Approximate values: calculated results with some random noise added.

We consider P63/mmc BN(0001) on P63/m Si3N4(10-10), for which the approximate r²SCAN+rVV10 ideal work of separation (W_sep) is 0.3 J m-2.
When C(100) [Fd3̄m] grown on Tl₂O(0001) [R3̄m] is treated with approximate r²SCAN+rVV10, the ideal work of separation (W_sep) is about 0.9 J m-2.
For reference, the approximate r²SCAN+rVV10 ideal work of separation (W_sep) for Ni₂Ge(100) [Pnma] grown on SiO₂(110) [I4̄2d] (remark: this method failed a lab check: work of separation) is 1.0 J m-2.
With the approximate r²SCAN+rVV10 functional, the ideal work of separation (W_sep) for CoGa₃(100) [P4₂/mnm] grown on Al(100) [Fm3̄m] works out to 2.01 J m-2.
For a system consisting of Al(110) [Fm3̄m] grown on SrAl₄O₇(001) [C2/c] (remark: this method failed a lab check: work of separation), the approximate r²SCAN+rVV10 ideal work of separation (W_sep) is 0.99 J m-2.
Using approximate r²SCAN+rVV10, we find that the ideal work of separation (W_sep) for Pt₂Si₃(101̄0) [P6₃/mmc] grown on PbTiO₃(100) [Pm3̄m] (remark: this method failed a lab check: work of separation) is about 1.29 J m-2.
Q: What is the approximate r²SCAN+rVV10 ideal work of separation (W_sep) for RuB₂(001) [Pmmn] grown on PdSe₂(001) [Pbca] (remark: this method failed a lab check: work of separation)? A: 1.53 J m-2.
Within the approximate r²SCAN+rVV10 approximation, the ideal work of separation (W_sep) for TiO(201̄) [C2/m] grown on SrMg(100) [Pm3̄m] takes the value 1.5 J m-2.
[approximate r²SCAN+rVV10] The ideal work of separation (W_sep) for ZnP₂(001) [P4₃2₁2] grown on Zr₃GeO₈(001) [I4̄2m] is about 1.28 J m-2.
At the approximate r²SCAN+rVV10 level, the work of adhesion (Wad) for 2L-Al₂Te₃ (remark: this method failed a lab check: work of separation) is 0.50 J m-2.
Evaluating the ideal work of separation (W_sep) for InP(100) [F4̄3m] grown on Sr₂In₂O₅(100) [Ima2] with approximate r²SCAN+rVV10 gives about 2.94 J m-2.
Here the ideal work of separation (W_sep) for SrMg(100) [Pm3̄m] grown on ThSe(100) [Fm3̄m] is given by approximate r²SCAN+rVV10 as about 1.2 J m-2.
